# Approximate values from a learned model (not simulated directly)

According to ML-r²SCAN, Ni$_3$PtFe$_4$ intermetallic (Pmmm, #47) has a phonon-limited resistivity at 300 K of 4.5 μΩ cm.